Output of a DFT surrogate for materials that may not exist (not calculations).

Crystal	Symmetry	System	Functional	Remark	Result
rhombohedral Bi(0001) deposited on fcc Cu(110), coincidence cell 2	-	-	ML-r2SCAN+rVV10	this method failed a lab check	work of separation 1.48 J/m^2
Dy-Pt-In compound DyPt4In	F-43m	(100) face	ML-DFT-r2SCAN	-	E_vac − EF 3.74 eV
yttrium scandium sulfide YScS3	C2	-	ML-r2SCAN+rVV10	-	compression modulus 66 GPa
rhombohedral Ni3Se2(10-11) on top of cubic RbI(100)	-	-	ML-r2SCAN+rVV10 with HSE06 band edges	this method failed a lab check	n-type Schottky barrier height 2.41 eV
zircon-type TbVO4(100)/vacancy-ordered double perovskite Cs2ZrCl6(111) interface	-	-	ML-r2SCAN+rVV10 with HSE06 band edges	4f levels left out	barrier height for holes going from the film to the substrate -0.08 eV
Hf3Ni4Ga4	Immm	-	ML-DFT-r2SCAN	-	ρ(300 K) 45.4 μΩ·cm
La2SiMoPdN4	P-3m1	V_Si⁰, Si-rich	ML-DFT-r2SCAN	-	defect formation energy 2.47 eV
Ca-Mg-Bi compound CaMg5Bi4	Cm	Sn_Bi	ML-r2SCAN with HSE06 band edges	further charges may be stable	(0/1-) CTL above the VBM 0.00 eV
GaAlSi2C2N2 (011)	Pm	-	ML-DFT-r2SCAN	-	ionisation energy 5.15 eV
PbTiO3/BaHf0.25Ti0.75O3 on BaHf0.25Ti0.75O3(001)	-	-	an ML model of a dielectric-dependent hybrid + spin-orbit coupling	this method failed a lab check	barrier height for holes going from the first layer to the second layer 1.06 eV
Ni3B contact to 4H-SiC(0001)	-	-	ML-r2SCAN with HSE06 band edges	this method failed a lab check	n-type Schottky barrier height 1.41 eV
LuAlO3	Cmcm	-	ML-DFT-HSE06	-	optical permittivity ε_opt 3.30
Fm-3m NaF(100) on Fd-3m MgAl2O4(110)	-	-	ML-r2SCAN+rVV10 with HSE06 band edges	-	barrier height for holes going from the film to the substrate -2.27 eV
tetragonal Sr2TiO4(001)/monoclinic Ga2O3(100) interface	-	-	ML-r2SCAN+rVV10 with HSE06 band edges	-	barrier height for holes going from the film to the substrate 0.89 eV
AgInTeS	Cc	N_S	ML-DD-RSH-CAM	further charges may be stable	(0/1-) CTL above the VBM 0.30 eV
amorphous Nb44Si32Hf24 oxynitride with 38% N	-	-	ML-r2SCAN+rVV10	a learned potential made the glass	ΔEf -2.35 eV/atom
Ag-Zn-Ga compound AgZn4Ga	C2/m	-	ML-DFT-r2SCAN	-	shear modulus G 21.9 GPa
C96H4 glass (3.050 g/cc)	-	-	ML-r2SCAN+rVV10	a learned potential made the glass	ΔEf 0.57 eV/atom
cesium rubidium bismuth chloride Cs2RbBiCl6	Fm-3m	-	ML-HSEsol	-	predicted energy band gap 4.84 eV
Bi3AuO6	Cmc21	Bi and Au on each other's sites, charge: 0	ML-DFT-r2SCAN	-	defect formation energy E_form of a closely spaced antisite pair 1.30 eV
Al0.125Ga0.875As0.5625Sb0.4375/In0.0625Ga0.9375As on InP(001)	-	-	ML-HSE06 + spin-orbit coupling	this method failed a lab check	barrier height for electrons going from the first layer to the second layer -0.36 eV
monolayer SnS on Pd(110)	-	-	ML-r2SCAN+rVV10	-	ideal work of separation (unrelaxed) 3.01 J/m^2
zirconium chromium carbide Zr15CrC13	R3m	-	ML-DFT-PBEsol	-	shear modulus G 125 GPa
Pa-Zr compound PaZr2	Cmcm	V_Pa⁰, Pa-rich	ML-DFT-r2SCAN	-	defect formation energy 2.36 eV